Values estimated by a neural network for real and hypothetical materials (not first-principles results)

Compound, Space group, Theory, Bulk modulus [GPa]
BeCs2Hg2Se6Si, "C2/c, no. 15", ML-r²SCAN, 23.0
Al5Co3Ni2PdV4, "Pmmn, no. 59", ML-r²SCAN, 176
V10Zn3Co2Ir45, P4/mmm, ML-GGA-PBEsol, 337
Cr3Os, "P3_221, no. 154", ML-r2SCAN+rVV10, 173
Gd4Al4O11F2, C2/c, ML-r²SCAN, 156
KAuSe, Cmcm, ML-r2SCAN+rVV10, 20.5
MnCoAs2, Pmn21, ML-r²SCAN, 94
CrMn9As19Te, Pm, ML-r2SCAN+rVV10, 70
Ba3C8Fe3La6N4, "I-4, no. 82", ML-GGA-PBEsol, 95
Ge3Sr3Zr10, "P-62m, no. 189", ML-r2SCAN+rVV10, 74
HfMg3O17Sr2Te4, "P2, no. 3", ML-r²SCAN, 93
AuNiSi2Zr, "I-4m2, no. 119", ML-r²SCAN, 170
CuSc3O6, C2/m, ML-r²SCAN, 168
Cu4Ga2Sc, "I4/mmm, no. 139", ML-r²SCAN, 127
GaCu3Al2, P-3m1, ML-r²SCAN, 127
C6GaNi2Ti12, "R3m, no. 160", ML-r²SCAN, 169